Machine-learning estimates, not calculations

Task: estimate the surrogate r²SCAN+rVV10 result for I4/mmm TiH2(101) grown on Cmcm ZrSi2(010).
Answer: interface separation energy 2.61 J/m²

Q: What does surrogate r²SCAN+rVV10 give for I4/mcm Mo2B(211) on Cmcm Pd3S(001)?
A: The interface separation energy is 3.35 J/m².